Surrogate-model predictions

According to ML-predicted HSE06 hybrid DFT, the B_{Zr}–Si_{Zr} center in monoclinic zirconium dioxide in P21/c has an association energy (energy cost of separating the pair) for B_{Zr}[2+] + Si_{Zr}[+] ⇌ (B_{Zr}-Si_{Zr})[3+] of 0.76 eV.
At the ML-HSE06 hybrid DFT level, Zn on Ge's site next to interstitial Li in diamond-cubic Ge in Fd-3m shows an association energy (energy cost of separating the pair) for Zn_{Ge}[2-] + Li_{i}[+] ⇌ (Zn_{Ge}-Li_{i})[-] of 0.71 eV.
At the ML-predicted HSE06 hybrid DFT level, the C_{i}–Fe_{i} center in α-quartz silica in P3221 shows an association energy (energy cost of separating the pair) for C_{i}[-] + Fe_{i}[0] ⇌ (C_{i}-Fe_{i})[-] of 2.38 eV.
According to surrogate HSE06 hybrid DFT, the C_{P}–Cl_{i} center in cubic indium phosphide in F-43m has an association energy (energy cost of separating the pair) for C_{P}[-] + Cl_{i}[+] ⇌ (C_{P}-Cl_{i})[0] of 1.05 eV.
At the ML-HSE06 hybrid DFT level, the Ge_{Si}–Sn_{Si} center in Si2N2O (disilicon dinitride oxide) in Cmc21 shows an association energy (energy cost of separating the pair) for EF at the CBM of -2.41 eV.
At the ML-HSE06 hybrid DFT level, the Al_{B}–Ge_{B} center in c-boron nitride shows an association energy (energy cost of separating the pair) for neutral defects of 0.01 eV.
According to ML-estimated HSE06 hybrid DFT, the Au_{Si}–Co_{i} center in diamond cubic silicon has an association energy (energy cost of separating the pair) for Au_{Si}[-] + Co_{i}[+] ⇌ (Au_{Si}-Co_{i})[0] of 1.04 eV.
According to ML-predicted HSE06 hybrid DFT, the B_{C}–Bi_{C} center in 4H-silicon carbide has an association energy (energy cost of separating the pair) for neutral defects of 2.86 eV.
At the estimated HSE06 hybrid DFT level, the Fe_{i}–Na_{i} center in polar orthorhombic hafnia in Pca21 shows an association energy (energy cost of separating the pair) for Fe_{i}[4+] + Na_{i}[+] ⇌ (Fe_{i}-Na_{i})[5+] of -0.48 eV.
At the estimated HSE06 hybrid DFT level, Al on La's site next to S on O's site in hexagonal La2O3 in P-3m1 shows an association energy (energy cost of separating the pair) for EF at midgap of 1.01 eV.
According to estimated HSE06 hybrid DFT, the V_{Ga}–Ni_{i} center in wurtzite gallium nitride has an association energy (energy cost of separating the pair) for V_{Ga}[-] + Ni_{i}[+] ⇌ (V_{Ga}-Ni_{i})[0] of 3.5 eV.
According to estimated HSE06 hybrid DFT, the F_{As}–F_{i} center in cubic gallium arsenide has an association energy (energy cost of separating the pair) for EF at the CBM of 1.12 eV.
At the ML-estimated HSE06 hybrid DFT level, the As_{N}–Mg_{Al} center in wurtzite aluminum nitride shows an association energy (energy cost of separating the pair) for As_{N}[3+] + Mg_{Al}[0] + h⁺ ⇌ (As_{N}-Mg_{Al})[4+] of 2.75 eV.
According to ML-predicted HSE06 hybrid DFT, the Zn_{C}–F_{i} center in diamond (carbon) has an association energy (energy cost of separating the pair) for Zn_{C}[+] + F_{i}[-] + h⁺ ⇌ (Zn_{C}-F_{i})[+] of 2.74 eV.
According to ML-estimated HSE06 hybrid DFT, the C_{O}–Hf_{Al} center in theta-aluminum oxide in C2/m has an association energy (energy cost of separating the pair) for C_{O}[2+] + Hf_{Al}[+] ⇌ (C_{O}-Hf_{Al})[3+] of -1 eV.
According to ML-predicted HSE06 hybrid DFT, the Ta_{W}–Zn_{W} center in 2H-tungsten diselenide has an association energy (energy cost of separating the pair) for neutral defects of 0.44 eV.